Estimates, from a fitted model

ML-estimated thermal conductivity κ [W/(m K)]
Cs3Y(BO3)2 | 1.31
CoCd | 24.3
CsAg5S3 | 0.228
TaCo2O | 16.9
ZrNiGe | 6.7
Lu2Ru2S7 | 3.22
Li2KSb | 2.96
ZnSnP0.2As1.8 | 2.72
CrOsSb | 7.2
Zn6Te10Sn2 | 2.20
Cs2Ba4BiBr3Cl10 | 0.335
La3Ga5O12 | 4.62
CsCd4Ga5Se12 | 1.03
Y0.23Ga0.77Sb | 3.10
RbAg2I3 | 0.164
KPPbO4 | 1.43
IBiOCl2 | 0.58
Na4HgAs2 | 1.52
Tl0.85In0.15I | 0.305
MnAs4 | 3.96
Hg(GaTe2)2 | 1.26
Na3BSe3 | 1.18
HgTbS2Br | 0.77
GeB2O5 (space group No. 58) | 6.8